Neural-network predictions for possibly hypothetical materials (not first-principles results)

[ML-DFT-r2SCAN] LiSc7V7NiB29 in P4/mmm, #123: phonon-limited resistivity at 300 K = 23.2 μΩ cm
[ML-PBEsol + spin-orbit coupling] NbSe3 in Cmcm, #63: phonon-limited resistivity at 300 K = 61 μΩ cm
[ML-DFT-PBEsol] LiCa4Ga6Al6 in Im-3m, #229: phonon-limited resistivity at 300 K = 21.8 μΩ cm
[ML-DFT-r2SCAN] BeGe5Sb2 in P-4m2, #115: phonon-limited resistivity at 300 K = 43.5 μΩ cm
[ML-DFT-r2SCAN] SrCo2Si2 in I4/mmm, #139: phonon-limited resistivity at 300 K = 14.6 μΩ cm
[ML-DFT-PBEsol] Zn6Ge2B in P-62m: phonon-limited resistivity at 300 K = 19.3 μΩ cm
[ML-DFT-r2SCAN] Sc5SnCl5 in P-31m, #162: phonon-limited resistivity at 300 K = 110 μΩ cm
[ML-DFT-PBEsol] Fe4Ag3 in I4/mmm, #139: phonon-limited resistivity at 300 K = 6.2 μΩ cm